Surrogate-model predictions

rutile TiO2 (space group P42/mnm), Si at a site normally held by Ti and the Be_Ti substitutional defect on neighbouring sites | estimated HSE06 (remark: shallow levels aren't counted) | thermodynamic charge transition level (+1/0) from the valence band: 0.47 eV
β-Ga2O3, 0 state of Ga-site W with an adjacent Ga vacancy | ML-predicted r2SCAN | long-range migration barrier: 2.79 eV
polar orthorhombic HfO2, one S atom in place of a host O atom adjacent to a single C atom replacing O | surrogate HSE06 | binding energy of the complex formed via C_O(-2) + S_O(-2) → C_O–S_O(-4): 0.01 eV
crystalline InGaZnO4, with Ga and Zn ordered in rows, Na on the Ga sublattice in the first coordination shell of Ta on the In sublattice | ML-HSE06 | binding energy (Fermi level at the valence band's top): 0.18 eV
rhombohedral YOF, mobile interstitial Ca [+2] | ML-predicted r2SCAN | kinetic barrier to long-range diffusion: 1.94 eV
bixbyite In2O3, Ca in place of one In atom paired with Mo replacing an In atom | ML-HSE06 | reaction energy gain for Ca_In(-1) + Mo_In(+3) → Ca_In–Mo_In(+2): 1.37 eV
SiC (space group F-43m), P interstitial carrying total charge 0, 3C | ML-estimated r2SCAN | migration barrier: 1.46 eV
hafnon (HfSiO4), As-on-Si substitution as a nearest neighbour of the Zn_Si substitutional defect | estimated HSE06 | binding energy (positive if they attract) (As_Si(+1) + Zn_Si(+1) → As_Si–Zn_Si(+2)): -0.08 eV
α-Al2O3, Cu on Al's site next to interstitial Cr | estimated HSE06 (remark: shallow levels aren't counted) | transition level above valence band (0/-1): 4.69 eV
2H-WSe2, As_Se-Ti_W complex | ML-estimated HSE06 | complex binding energy, As_Se(0) + Ti_W(0) → As_Se–Ti_W(0): 0.2 eV
ZB GaAs, Cl_As substitution next to oxygen on the arsenic site | ML-HSE06 | complex binding energy, Cl_As(+2) + O_As(-1) → Cl_As–O_As(+1): 1.24 eV
alpha-GaN, Ta on Ga's site next to Zn on Ga's site | surrogate HSE06 | fixed-charge binding energy for Ta_Ga(+2) + Zn_Ga(-1) → Ta_Ga–Zn_Ga(+1): 1.08 eV
diamond-cubic Ge (space group Fd-3m), nearest-neighbour pair of Mg occupying one Ge site and Ta substituting for Ge | ML-predicted HSE06 | binding energy associated with Mg_Ge(-2) + Ta_Ge(+1) → Mg_Ge–Ta_Ge(-1): 0.78 eV
InP (space group F-43m), N migration by the interstitial mechanism, zinc-blende, charge -1 | ML-estimated r2SCAN | migration energy: 1.56 eV
wurtzite ZnO, B_Zn-V_Zn complex | ML-predicted HSE06 | binding energy (positive if they attract) (B_Zn(+1) + v_Zn(-1) → B_Zn–v_Zn(0)): 1.09 eV
α-quartz SiO2, Br_O-S_O complex | estimated HSE06 (remark: shallow levels aren't counted) | +1/-1 level relative to the VBM: 5.53 eV
litharge-type SnO, nearest-neighbor pair of a Be atom at an interstitial site and Cl on the O site | surrogate HSE06 | binding energy (positive if they attract) (between neutral defects): -0.37 eV
ZnSe (space group F-43m), phosphorus hopping via vacancies, zinc-blende, on Zn's site, paired with a vacancy of Zn, charge +1 | estimated HSE06 | migration barrier: 2.4 eV
Si, Co(Si) diffusing via V(Si) [-1], diamond-cubic | ML-estimated r2SCAN | migration barrier: 1.35 eV
rhombohedral LaAlO3, substitutional In on the Al site adjacent to Si at a site normally held by La | ML-HSE06 | binding energy, neutral complex from neutral partners: 0.31 eV
zinc-blende AlAs, As-site C with an adjacent As vacancy carrying total charge +2 | estimated r2SCAN | migration barrier: 2.31 eV
cuprite Cu2O, C in interstitial configuration in charge state -2 | ML-estimated r2SCAN | energy barrier for diffusion (excluding formation): 1.17 eV
Al (space group Fm-3m), migration of interstitial O, fcc | ML-r2SCAN | migration barrier: 0.85 eV
monoclinic ZrO2, tungsten at a zirconium site beside a Ti_Zr substitution | estimated HSE06 (remark: shallow levels aren't counted) | transition level above valence band (0/-1): 3.8 eV
tetragonal SrTiO3, mobile interstitial Lu in the +3 charge state | surrogate r2SCAN | migration barrier: 1.96 eV
HfZrO4 (space group Pc), Mg substituting for Zr paired with a Ti atom occupying a Hf site, an ordered alloy | ML-HSE06 (remark: shallow levels aren't counted) | transition level above valence band (+2/+1): 0.41 eV
zinc-blende ZnTe, interstitial S atom in charge state -2 | ML-predicted r2SCAN | rate-limiting migration barrier: 1.02 eV
bulk hexagonal BN, nearest-neighbor pair of an extra, interstitial F atom and a vacant N site | surrogate HSE06 | fixed-charge binding energy (q = +1): 3.1 eV
wurtzite AlN, nearest-neighbor pair of a Co_i interstitial and a S atom occupying a N site | estimated HSE06 | binding energy (positive if they attract) (S_N(+1) + Co_i(+1) → S_N–Co_i(+2)): -0.64 eV
rutile GeO2, complex of Li in place of one Ge atom and Se replacing an O atom | ML-HSE06 | binding energy at E_F = mid-gap: 2.08 eV
cubic Sc2O3 (space group Ia-3), substitutional Be on the Sc site and Re occupying one Sc site on neighbouring sites | ML-HSE06 (remark: shallow levels aren't counted) | transition level above valence band (-1/-2): 5.3 eV
Si2N2O, +3 state of interstitially diffusing In, orthorhombic | surrogate r2SCAN | migration barrier: 0.99 eV